Estimates for ideal, clean interfaces

hexagonal Zn(0001)/tetragonal Hf3Si2(100) junction by ML-r2SCAN+rVV10 → work of separation 2.91 J/m²
monoclinic tungsten trioxide-type WO3(010) with a Ba(110) overlayer by ML-r2SCAN+rVV10 (remark: this method failed a lab check: a work of adhesion's change between two substrates) → work of separation 2.67 J/m²
TiAl-terminated antiperovskite-type Ti3AlC(111) with an Ag(001) overlayer by ML-r2SCAN+rVV10 (remark: this method has passed no lab check, and failed one on pairs that react) → work of separation 2.83 J/m²
cubic Ir(100)/cubic CuCl(110) junction by ML-r2SCAN+rVV10 (remark: this method failed a lab check: work of separation) → work of separation 2.03 J/m²
Fm-3m PbSe(100) on R-3m RbNdSe2(0001) by ML-r2SCAN+rVV10 → work of separation 0.24 J/m²
P6/mmm BaAg5(0001) on Pm-3m SrMg(100) by ML-r2SCAN+rVV10 → work of separation 1.84 J/m²
cubic LuRh2(110)/rhombohedral Mo3Te4(10-11) junction by ML-r2SCAN+rVV10 → work of separation 2.1 J/m²
cubic FeNi3(110)/cubic Ca(110) junction by ML-r2SCAN+rVV10 → work of separation 2.78 J/m²